Properties predicted by machine learning for real and hypothetical materials (not calculations).

We ran ML-r2SCAN+rVV10 on KSmS₂ (101̄4) (R3̄m) deposited on AlGaN₂ (100) (Pmc2₁) [wurtzite (11-20)], fit 2 (remark: this method failed a lab check) and found that its work of separation (WoS) is 1.05 J/m². When P-3m1 TiTe2(0001) on P-62m TaN(10-10), fit 4 is calculated with ML-r2SCAN+rVV10 (remark: this method failed a lab check), the work of separation (WoS) is 1.58 J/m². When SnF₄ (001) (I4/mmm) deposited on Gd₃Al₅O₁₂ (100) (Ia3̄d) is calculated with ML-r2SCAN+rVV10 (remark: this method failed a lab check), the work of separation (WoS) is 1.38 J/m². We ran ML-r2SCAN+rVV10 on HfO₂ (210) (Pca2₁) deposited on SnNb₂O₆ (100) (C2/c) (remark: this method failed a lab check) and found that its work of separation (WoS) is 1.16 J/m². We ran ML-r2SCAN+rVV10 on Pm-3m SrTiO3(100) on Fd-3m LuRh2(111) (remark: this method failed a lab check) and found that its work of separation (WoS) is 3.12 J/m². We ran ML-r2SCAN+rVV10 on Bi₂Te₂S (0001) (R3̄m) deposited on CaCrO₄ (101) (I4₁/amd) (remark: this method failed a lab check) and found that its work of separation (WoS) is 0.27 J/m². When RhSi (100) (P2₁3) deposited on V (100) (Im3̄m) is calculated with ML-r2SCAN+rVV10 (remark: this method failed a lab check), the work of separation (WoS) is 4.30 J/m². When Fm-3m HfN(100) on P-6m2 MoC(11-20) is calculated with ML-r2SCAN+rVV10 (remark: this method failed a lab check), the work of separation (WoS) is 3.72 J/m². When V₂GaC (0001) (P6₃/mmc) deposited on BaTiO₃ (112̄0) (R3m) is calculated with ML-r2SCAN+rVV10 (remark: this method failed a lab check), the work of separation (WoS) is 2.35 J/m². We ran ML-r2SCAN+rVV10 on HfZrO₄ (110) (P1̄) [baddeleyite (110)] deposited on MgTe₂ (100) (Pa3̄) (remark: this method failed a lab check) and found that its work of separation (WoS) is 0.79 J/m². When Nb₅Se₄ (110) (I4/m) deposited on BaTiF₆ (112̄0) (R3̄m) is calculated with ML-r2SCAN+rVV10 (remark: this method failed a lab check), the work of separation (WoS) is 0.45 J/m². When Ho (101̄0) (P6₃/mmc) deposited on LiF (100) (Fm3̄m) is calculated with ML-r2SCAN+rVV10 (remark: this method failed a lab check), the work of separation (WoS) is 0.41 J/m².